Approximate values: calculated results with some random noise added.

Approximate HSE06 | N on O's site next to N on O's site in hexagonal La2O3 (P-3m1) (remark: a level of N_O–N_O may be missing) | metastable transition level below conduction band (+6/+5) | 4.03 eV
The predicted metastable transition level below conduction band (+1/0) for a phosphorus-on-silicon substitution (P_Si) in zircon (ZrSiO4), using approximate HSE06, is 0.01 eV.
Question: For Al on Zr's site next to C on O's site in monoclinic ZrO2 (P21/c) (remark: the host may rearrange around Al_Zr–C_O(+5); Al_Zr–C_O(+5) may not be converged), what is the metastable transition level below conduction band (+5/+4) in approximate HSE06? Answer: 1.9 eV.
Applied to an arsenic–vacancy defect pair (As_Si–Vac_Si) in alpha-quartz SiO2 (P3221) (remark: As_Si–v_Si(-3) may not be converged), approximate HSE06 gives the metastable transition level below conduction band (-2/-3) as 2.51 eV.
Based on approximate HSE06, the metastable transition level below conduction band (0/-1) for P on Si's site next to interstitial H in HfSiO4 (I41/amd) is estimated at 0.75 eV.
[approximate HSE06] The metastable transition level below conduction band (-1/-2) for Be on Ga's site next to a vacancy of In in CuAu-I ordered InGaAs2 (P-4m2, an ordered alloy) (remark: Be_Ga–v_In can rearrange into a lower defect) is about 0.0 eV.
For the metastable transition level below conduction band (-2/-3) of a scandium–tungsten defect pair (Sc_Hf–W_Hf) in ordered Hf0.5Zr0.5O2 (Pc, ordered mixed crystal), approximate HSE06 yields about -0.04 eV.
Estimated metastable transition level below conduction band (+1/0) for B on Be's site next to a vacancy of O in wurtzite BeO (P63mc) (remark: B_Be–v_O can rearrange into a lower defect) (approximate HSE06): 2.2 eV.
Based on approximate HSE06, the metastable transition level below conduction band (+1/0) for a tin–hydrogen defect pair (Sn_Ga–H_i) in zincblende GaAs (F-43m) is estimated at about 1.4 eV.
Property: metastable transition level below conduction band (-3/-4); system: a fluorine–phosphorus defect pair (F_O–P_Si) in zircon-type HfSiO4; approximate HSE06 value: 1.66 eV.
Note on Mg on Si's site next to O on N's site in β-Si3N4 (P63/m) (remark: the host may rearrange around Mg_Si–O_N(-3)): metastable transition level below conduction band (-2/-3) with approximate HSE06 is 1.16 eV.
Here the metastable transition level below conduction band (+3/+2) for Li on Zn's site next to N on O's site in wurtzite ZnO (P63mc) (remark: the host may rearrange around Li_Zn–N_O(+2)) is given by approximate HSE06 as about 2.12 eV.
Checked the approximate HSE06 metastable transition level below conduction band (+2/+1) for F on O's site next to interstitial H in alpha-quartz GeO2 (P3121) and got 1.70 eV.
The metastable transition level below conduction band (+1/0) obtained with approximate HSE06 for a niobium–vacancy defect pair (Nb_Hf–Vac_Hf) in m-HfO2 (remark: the host may rearrange around Nb_Hf–v_Hf(+1); the host may rearrange around Nb_Hf–v_Hf(0); Nb_Hf–v_Hf can rearrange into a lower defect) is about 4.0 eV.
